Estimated by a model fitted to DFT

With ML-predicted r2SCAN+rVV10, we obtain for an Ir2P(111)/Fe(100) junction a work of separation (WoS) of 3.7 J m-2.

With ML-predicted r2SCAN+rVV10, we obtain for Fd-3m Si(100) on R-3m Bi2GeTe4(0001) a work of separation (WoS) of 0.7 J m-2.

Calculations on a HgPo(100)/Ti3SiC2(10-12) junction with ML-predicted r2SCAN+rVV10 yield a work of separation (WoS) of 1.5 J m-2.

With ML-predicted r2SCAN+rVV10, we obtain for a Co2B(101)/ScGe(010) junction a work of separation (WoS) of 3.4 J m-2.

Calculations on a Cr5B3(101)/Rh(110) junction with ML-predicted r2SCAN+rVV10 yield a work of separation (WoS) of 5.7 J m-2.

Calculations on a Cu6Sn5(100)/Rh(111) junction with ML-predicted r2SCAN+rVV10 yield a work of separation (WoS) of 3.2 J m-2.

Calculations on a PtGe(001)/TmOI(001) junction with ML-predicted r2SCAN+rVV10 (remark: this method failed a lab check: work of separation) yield a work of separation (WoS) of 0.4 J m-2.

Calculations on a CoSi(100)/Pd3Sn(110) junction with ML-predicted r2SCAN+rVV10 yield a work of separation (WoS) of 3.1 J m-2.

Calculations on R-3m Ca2AsI(10-14) on Pnma CuSbS2(001) with ML-predicted r2SCAN+rVV10 yield a work of separation (WoS) of 0.7 J m-2.

With ML-predicted r2SCAN+rVV10, we obtain for Fd-3m HfMo2(110) on P-3m1 MgO2H2(0001) (remark: this method failed a lab check: work of separation) a work of separation (WoS) of 1 J m-2.

With ML-predicted r2SCAN+rVV10, we obtain for ZnWO4(010) with a Sr(111) overlayer (remark: this method failed a lab check: a work of adhesion's change between two substrates) an interfacial cleavage energy of 1.6 J m-2.

With ML-predicted r2SCAN+rVV10, we obtain for P21/c MoO2(010) on P63/mmc Ti2GaN(0001) a work of separation (WoS) of 4.3 J m-2.

Calculations on a SrSn(001)/Al(111) junction with ML-predicted r2SCAN+rVV10 yield a work of separation (WoS) of 1.1 J m-2.

With ML-predicted r2SCAN+rVV10, we obtain for Zn(0001) on AlPO4(10−12) (berlinite structure) (remark: this method failed a lab check: a work of adhesion's change between two substrates) an interfacial cleavage energy of 0.3 J m-2.

With ML-predicted r2SCAN+rVV10, we obtain for Nb-terminated Nb2AlC(0001) with a Sb(0001) overlayer (remark: this method has passed no lab check, and failed one on pairs that react) an interfacial cleavage energy of 2.2 J m-2.

With ML-predicted r2SCAN+rVV10, we obtain for P4/mbm Nb3Si2(110) on P-31m CaSb2O6(11-20) (remark: this method failed a lab check: work of separation) a work of separation (WoS) of 3.9 J m-2.

Calculations on P63/mmc Nb2AlC(0001) on Fd-3m Si(100) with ML-predicted r2SCAN+rVV10 (remark: this method failed a lab check: work of separation) yield a work of separation (WoS) of 3.9 J m-2.

Calculations on a TmMg(110)/W2C(010) junction with ML-predicted r2SCAN+rVV10 yield a work of separation (WoS) of 3.9 J m-2.

Calculations on a NbB2(10-11)/hexagonal C(0001) junction with ML-predicted r2SCAN+rVV10 yield a work of separation (WoS) of 0.4 J m-2.

Calculations on a Bi(0001)/Sr3Ti2O7(001) junction with ML-predicted r2SCAN+rVV10 (remark: this method failed a lab check: work of separation) yield a work of separation (WoS) of 0.4 J m-2.

Calculations on a Ti2Se(010)/YCu5(10-10) junction with ML-predicted r2SCAN+rVV10 yield a work of separation (WoS) of 2.4 J m-2.

Calculations on I4/mmm SrGa4(101) on R-3m As(0001) with ML-predicted r2SCAN+rVV10 yield a work of separation (WoS) of 0.8 J m-2.

Calculations on P4/mbm Nb3B2(100) on Pm-3m PrHg(110) with ML-predicted r2SCAN+rVV10 yield a work of separation (WoS) of 2.6 J m-2.

Calculations on a Ba3SnO(110)/NbRuSb(110) junction with ML-predicted r2SCAN+rVV10 (remark: this method failed a lab check: work of separation) yield a work of separation (WoS) of 1.3 J m-2.

With ML-predicted r2SCAN+rVV10, we obtain for P6/mmm YSi2(10-10) on I-42d AgInSe2(101) (remark: this method failed a lab check: work of separation) a work of separation (WoS) of 0.9 J m-2.

Calculations on LaInO3(001) with a V(110) overlayer with ML-predicted r2SCAN+rVV10 (remark: this method failed a lab check: a work of adhesion's change between two substrates) yield an interfacial cleavage energy of 4 J m-2.

Calculations on a HfSi2(010)/MnPd(110) junction with ML-predicted r2SCAN+rVV10 yield a work of separation (WoS) of 3.5 J m-2.

With ML-predicted r2SCAN+rVV10, we obtain for a LaH2(111)/InP(110) junction (remark: this method failed a lab check: work of separation) a work of separation (WoS) of 1.5 J m-2.

Calculations on a LaZn(100)/Sr3Ti2O7(001) junction with ML-predicted r2SCAN+rVV10 (remark: this method failed a lab check: work of separation) yield a work of separation (WoS) of 1.6 J m-2.

Calculations on P-62m Pt2Ge(10-10) on C2/m Sr2Ru3O10(100) with ML-predicted r2SCAN+rVV10 yield a work of separation (WoS) of 1.4 J m-2.

Calculations on a VFeSb(100)/tetragonal PbTiO3(100) junction with ML-predicted r2SCAN+rVV10 yield a work of separation (WoS) of 1.6 J m-2.

With ML-predicted r2SCAN+rVV10, we obtain for a V2AlC(0001)/NdSe(100) junction a work of separation (WoS) of 2.4 J m-2.